| Formula | Symmetry | Theory | Result |
|---|---|---|---|
| BaGa3 | Pm-3m | ML-DFT (r2SCAN) | interband ε2 (1.25 eV) 32.8 |
| SnUO4 | Pbcm | ML-DFT (r2SCAN) | zero point energy 54.5 meV/atom |